Surrogate-model predictions

[ML-predicted HSE06] AlN, Re_Al–V_Al pair, q = +1, wurtzite: activation energy for migration = 3.26 eV
[ML-estimated r2SCAN] YOF (R-3m), As in interstitial configuration with charge -1, rhombohedral: migration barrier = 1.12 eV
[ML-predicted HSE06] tetragonal ZrO2, +1 state of interstitial Na atoms: rate-limiting migration barrier = 1.94 eV
[surrogate r2SCAN] GaN (P63mc), migration of interstitial tantalum, wurtzite, charge 0: migration barrier = 1.44 eV
[surrogate HSE06] Cu2O (Pn-3m), diffusing Hf interstitials, q = +2, cuprite: long-range migration barrier = 1.21 eV
[estimated HSE06] BeO (P63mc), +3 state of interstitially diffusing Mo, wurtzite: migration energy = 2.25 eV
[surrogate r2SCAN] BAs, Ru in interstitial configuration in charge state +4, zinc-blende: migration barrier = 2.85 eV
[ML-predicted r2SCAN] bixbyite In2O3, H interstitial with charge -1: kinetic barrier to long-range diffusion = 1.32 eV
[ML-predicted r2SCAN] Al2O3 (R-3c), Li migration by the vacancy mechanism, corundum, on Al's site, paired with a vacancy of Al, charge -5: migration barrier = 2.19 eV
[estimated HSE06] Y2O3 (Ia-3), migration of interstitial Mg, bixbyite, charge 0: energy barrier for diffusion (excluding formation) = 0.97 eV
[surrogate r2SCAN] monoclinic HfO2, I on the O site paired with a O vacancy carrying total charge +1: migration enthalpy = 3.2 eV
[ML-HSE06] MoS2, O(i) with charge 0, bulk 2H: migration energy = 1.5 eV
[ML-r2SCAN] zinc-blende GaP, interstitial Sb atom [-1]: migration enthalpy = 0.79 eV
[ML-r2SCAN] cubic BN, Ge_B–V_B pair, q = -2: long-range migration barrier = 3.63 eV
[ML-r2SCAN] InP (F-43m), H in interstitial configuration, q = -1, zinc-blende: rate-limiting migration barrier = 1.11 eV
[surrogate HSE06] fluorite CaF2, interstitial Au atoms carrying total charge +1: hopping barrier for long-range diffusion = 1.27 eV
[ML-estimated r2SCAN] ZrSiO4, Ga_int(+3), zircon-type: diffusion barrier = 0.31 eV
[ML-HSE06] AlAs, Mo_Al with a neighbouring V_Al with charge 0, zinc-blende: hopping barrier for long-range diffusion = 2.12 eV
[ML-estimated r2SCAN] germanium, substitutional Hf on the Ge sublattice diffusing with a Ge vacancy [-1]: migration barrier = 1.6 eV
[ML-r2SCAN] SiC (F-43m), interstitial cobalt diffusion, 3C, charge +2: activation energy for migration = 2.2 eV
[ML-HSE06] HfSiO4, mobile interstitial As with charge +5, zircon-type: diffusion barrier = 1.53 eV
[ML-r2SCAN] Ga2O3 (C2/m), Fe_i carrying total charge +4, β-phase: kinetic barrier to long-range diffusion = 0.98 eV
[estimated HSE06] SiGe, ordered as zinc blende (the real alloy is random), interstitially diffusing Cd in charge state +2: rate-limiting migration barrier = 0.53 eV
[surrogate r2SCAN] fluorite-type NiSi2, Sn_Ni-V_Ni pair: kinetic barrier to long-range diffusion = 3.6 eV
[surrogate HSE06] GaAs (F-43m), migration of interstitial Hf, zinc-blende, charge +4: activation energy for migration = 2.23 eV
[ML-predicted r2SCAN] WS2 (P63/mmc), interstitial Li diffusion, bulk 2H, charge +1: hopping barrier for long-range diffusion = 0.58 eV
[ML-predicted HSE06] TiO2, Fe(i) in charge state +2, rutile: migration barrier = 1.43 eV
[ML-r2SCAN] bcc Ta, substitutional P on the Ta sublattice diffusing with a Ta vacancy: energy barrier for diffusion (excluding formation) = 1.08 eV
[surrogate r2SCAN] LaAlO3, N_i in the +5 charge state, rhombohedral: migration barrier = 2.14 eV
[ML-estimated r2SCAN] GeO2 (P42/mnm), interstitial Mn atoms in charge state +1, rutile: long-range migration barrier = 0.55 eV
[estimated r2SCAN] Sc2O3, 0 state of C on O moving with a neighbouring V_O, bixbyite: activation energy for migration = 1.9 eV
[estimated r2SCAN] C54 TiSi2, vacancy-assisted Fe on Ti sites (with V_Ti): kinetic barrier to long-range diffusion = 4.18 eV